Estimated by a model fitted to DFT

ML-estimated r²SCAN+rVV10 predicts that a WB₂(0001)/Ir₂P(100) stack has a work of separation W_sep of 6.81 J/m^2. ML-estimated r²SCAN+rVV10 gives an Au(111)/Ni₃Sn₄(001) stack a work of separation W_sep of 2.1 J/m^2. ML-estimated r²SCAN+rVV10 predicts that Fm-3m TiN(100) on Pmn21 Cu2MgSiS4(010) (remark: this method failed a lab check: work of separation) has a work of separation W_sep of 0.66 J/m^2. ML-estimated r²SCAN+rVV10 predicts that a Tl(0001)/KErS₂(10-14) stack (remark: this method failed a lab check: work of separation) has a work of separation W_sep of 0.53 J/m^2. ML-estimated r²SCAN+rVV10 gives Pmmn Cu3Al(021) on P-3m1 TiSe2(0001) a work of separation W_sep of 0.96 J/m^2. ML-estimated r²SCAN+rVV10 predicts that a Li₃P(10-10)/LiCoO₂(10-14) stack has a work of separation W_sep of 0.82 J/m^2. ML-estimated r²SCAN+rVV10 predicts that a Ti₂GaN(10-11)/MgB₂(10-11) stack has a work of separation W_sep of 2.85 J/m^2. ML-estimated r²SCAN+rVV10 gives a TiC(100)/Ba₂Nb₅O₉(001) stack a work of separation W_sep of 2.52 J/m^2. ML-estimated r²SCAN+rVV10 gives P21/c As2S3(010) on P63/mmc Li3As(0001) a work of separation W_sep of 0.57 J/m^2. ML-estimated r²SCAN+rVV10 predicts that a GaS(0001)/SrCaSi(001) stack has a work of separation W_sep of 0.79 J/m^2. ML-estimated r²SCAN+rVV10 predicts that a hexagonal CdSe(11-20)/SrWO₄(101) stack has a work of separation W_sep of 0.46 J/m^2. ML-estimated r²SCAN+rVV10 predicts that V(110) on KCl(110) (remark: this method failed a lab check: a work of adhesion's change between two substrates) has a work of separation W_sep of 0.61 J/m^2. ML-estimated r²SCAN+rVV10 predicts that an AuSn(10-11)/KHgF₃(100) stack (remark: this method failed a lab check: work of separation) has a work of separation W_sep of 1.9 J/m^2. ML-estimated r²SCAN+rVV10 gives an As(0001)/MnPt(110) stack a work of separation W_sep of 1.64 J/m^2. ML-estimated r²SCAN+rVV10 gives a tetragonal YSi₂(103)/Sr₃Ti₂O₇(001) stack (remark: this method failed a lab check: work of separation) a work of separation W_sep of 0.89 J/m^2. ML-estimated r²SCAN+rVV10 predicts that a Ta₂Ni(211)/FePt(001) stack has a work of separation W_sep of 5.98 J/m^2.